Neural-network predictions for known or invented materials (not calculations)

- CrRu₃Si₄ (space group R3): ML-DFT (r2SCAN) rms Fermi velocity 1.89 ×10⁵ m/s
- Sr3Zn3Te2O12 (space group Ia-3d): ML-r²SCAN+rVV10 widest phonon gap 58 cm-1